Estimated by a model fitted to DFT

Q: What does estimated r2SCAN+rVV10 give for Fdd2 Ag2O3(010) on Pmmm KAuO2(001)?
A: The work of separation is 0.84 J/m².